Surrogate-model predictions

formula & theory & remark & work of separation [J/m²] \\
\hline
strontium (0001) (P6_3/mmc)/calcium tungstate (001) (I4_1/a) interface & surrogate r2SCAN+rVV10 & this method failed a lab check: work of separation & 0.9 \\
titanium disilicide (111) (Fddd)/sodium arsenide (10-10) (P6_3/mmc) interface & surrogate r2SCAN+rVV10 & this method failed a lab check: work of separation & 0.94 \\
Immm V3B4(112) on Pnma Ru2Si(100) & surrogate r2SCAN+rVV10 & - & 5.41 \\
ScRh3 (100) (Pm-3m)/palladium (100) (Fm-3m) interface & surrogate r2SCAN+rVV10 & - & 4.83 \\
niobium (111) (Im-3m)/Co2AlSi2 (0001) (P-3m1) interface & surrogate r2SCAN+rVV10 & - & 4.41 \\
pentaniobium trisilicide (100) (I4/mcm)/trinickel silicide (110) (Pm-3m) interface & surrogate r2SCAN+rVV10 & - & 5.08 \\
SrPd5 (10-10) (P6/mmm)/SrMg (111) (Pm-3m) interface & surrogate r2SCAN+rVV10 & - & 3.48 \\
palladium (110) (Fm-3m)/Pd3Sn (110) (Pm-3m) interface & surrogate r2SCAN+rVV10 & - & 4.08 \\
barium zirconate (100) (Pm-3m)/zinc indium selenide (001) (I-4) interface & surrogate r2SCAN+rVV10 & - & 1.2 \\
ditungsten carbide (010) (Pbcn)/nickel (110) (Fm-3m) interface & surrogate r2SCAN+rVV10 & - & 4.53 \\
boron nitride (110) (F-43m)/cadmium telluride (100) (F-43m) interface & surrogate r2SCAN+rVV10 & - & 0.29 \\
magnesium phosphide (110) (Ia-3)/lead sulfide (110) (Fm-3m) interface & surrogate r2SCAN+rVV10 & - & 1.12 \\
P42/mnm CrO2(110) on I41md NbAs(001) & surrogate r2SCAN+rVV10 & - & 3.67 \\
R-3c Zr3O(0001) on I4/mcm Ta5Si3(110) & surrogate r2SCAN+rVV10 & - & 4.11 \\
I4/mcm TiSb2(112) on Pm-3m SrMnO3(111) & surrogate r2SCAN+rVV10 & this method failed a lab check: work of separation & 2.45 \\
vanadium nitride (100) (Fm-3m)/SmRh (100) (Pm-3m) interface & surrogate r2SCAN+rVV10 & - & 2.81 \\